Estimates, from a fitted model

# ML-estimated electrical resistivity [μΩ cm]; ML-estimated thermal expansion coefficient α [10⁻⁶/K]
Yb2Pt2In 31.9 13.2
Y5ScSiGe3 133 11.6
CeTb2 127 9.0
TmAs2 148 12.5
EuFe1.3Ni0.7As2 (I4/mmm) 233 17.6
PrV4Bi12 181 16.3
DySnN2 44.1 9.0
SmSiGe 53 13.3
NiZnSb 12.9 15.4
Ag2Co4P3 65 12.6
Gd4PrSb3 168 12.4
Ti17S15 101 11.3
MnNi8 9.4 12.7
Dy3Ir4Si4 107 9.3
CeMg2Ge2 106 16.0
Yb2SbO2 142 16.6